Surrogate-model predictions

According to ML-predicted HSE06, B on Si's site next to interstitial N in 4H-SiC in P63mc has a binding energy (positive if they attract) (B_Si(-1) + N_i(-1) → B_Si–N_i(-2)) of 0.38 eV. According to estimated HSE06, the Ti<sub>Ga</sub>–W<sub>Ga</sub> complex in beta-Ga<sub>2</sub>O<sub>3</sub> in C2/m (remark: shallow levels aren't counted) has a transition level above valence band (+1/0) of 3.54 eV. At the ML-estimated HSE06 level, the Br<sub>N</sub>–Zn<sub>Al</sub> complex in wurtzite AlN in P6<sub>3</sub>mc (remark: shallow levels aren't counted) shows a transition level above valence band (+1/-1) of 4.85 eV. According to estimated HSE06, the Co<sub>i</sub>–Fe<sub>i</sub> complex in diamond cubic Si in Fd-3m (remark: shallow levels aren't counted) has a transition level below conduction band (+2/+1) of 0.87 eV. According to estimated HSE06, the Ge<sub>La</sub>–Zn<sub>La</sub> complex in hexagonal La<sub>2</sub>O<sub>3</sub> in P-3m1 has a binding energy (positive if they attract) (Ge_La(+1) + Zn_La(-1) → Ge_La–Zn_La(0)) of 0.52 eV. According to ML-estimated HSE06, the Sb<sub>Zr</sub>–Zn<sub>Hf</sub> complex in monoclinic ordered Hf<sub>0.5</sub>Zr<sub>0.5</sub>O<sub>2</sub> in Pc (ordered alloy) has a binding energy (positive if they attract) (Sb_Zr(-1) + Zn_Hf(-2) → Sb_Zr–Zn_Hf(-3)) of 0.07 eV. At the surrogate HSE06 level, Sn on Hf's site next to interstitial Cr in monoclinic HfO2 in P21/c (remark: shallow levels aren't counted) shows a transition level above valence band (+4/+3) of 1.12 eV. According to ML-predicted HSE06, the C<sub>O</sub>–Te<sub>O</sub> complex in rutile SnO<sub>2</sub> in P4<sub>2</sub>/mnm has a binding energy (positive if they attract) (C_O(+4) + Te_O(+2) → C_O–Te_O(+6)) of 0.72 eV. According to estimated HSE06, Na on Al's site next to interstitial Ni in alpha-Al2O3 in R-3c (remark: shallow levels aren't counted) has a transition level above valence band (+2/+1) of 0.77 eV. According to surrogate HSE06, the P<sub>O</sub>–Ta<sub>Ti</sub> complex in rutile (TiO<sub>2</sub>) has a binding energy (positive if they attract) (P_O(-1) + Ta_Ti(+1) → P_O–Ta_Ti(0)) of 0.08 eV. At the surrogate HSE06 level, Be on In's site next to Hf on In's site in bixbyite In2O3 in Ia-3 shows a binding energy (positive if they attract) (Be_In(0) + Hf_In(+1) → Be_In–Hf_In(+1)) of 0.2 eV. At the surrogate HSE06 level, the Nb<sub>Ge</sub>–Mn<sub>i</sub> complex in alpha-quartz GeO<sub>2</sub> in P3<sub>1</sub>21 shows a binding energy (positive if they attract) (between neutral defects) of 0.99 eV. According to estimated HSE06, the N<sub>O</sub>–Re<sub>Si</sub> complex in quartz (SiO<sub>2</sub>) in P3<sub>2</sub>21 has a binding energy (positive if they attract) (N_O(0) + Re_Si(+2) → N_O–Re_Si(+2)) of 2.04 eV. At the ML-estimated HSE06 level, the Ga<sub>Cu</sub>–Sn<sub>Cu</sub> complex in cuprite (Cu<sub>2</sub>O) shows a binding energy (positive if they attract) (Ga_Cu(+1) + Sn_Cu(+1) → Ga_Cu–Sn_Cu(+2)) of -0.39 eV.